ML-DFT-r2SCAN gives IrNa6O6 (space group #148) an E(VB) − E(VB−1) in the spin channel of the valence-band maximum of 0.01 eV. ML-r2SCAN+rVV10 predicts that Cl2NaTl (space group #166) has a hole effective mass along [001] of 0.8 m0. ML-r2SCAN+rVV10 shifted to the HSE06 gap predicts that C10H18F6N4Si (space group #14) has an estimated offset of the absorption onset above the band gap of 0.05 eV. ML-DFT-r2SCAN gives CaPtSe2 (space group #131) a volumetric mass density of 6.9 g/cm3. ML-DFT-r2SCAN predicts that Fe10Mo2Nd (space group #71) has a largest intraband plasma frequency of 2.8 eV. ML-DFT-r2SCAN predicts that Co4IrPt (space group #123) has a volumetric mass density of 14 g/cm3. ML-OFR2 predicts that MnPt2Cu5 (space group Pbam) has a volume of 13 Å3/atom. ML-r2SCAN+rVV10 gives amorphous Se44Si31W25 (remark: a learned potential made the glass) an average CN of 5. ML-DFT-HSE06 predicts that MoN2Sc (space group #187) has a largest atomic magnetic moment of 0.38 Bohr magnetons. ML-DFT-r2SCAN predicts that CaGe2Pd (space group #166) has an imaginary part of the interband dielectric function at 3 eV of 10. ML-DFT-r2SCAN predicts that Cu2Ga2InPdZr2 (space group #115) has a universal elastic anisotropy index of 1.6. ML-HSE06+D3 gives Ni2CdAs2 (space group Pnma) a volume of 15 Å3/atom.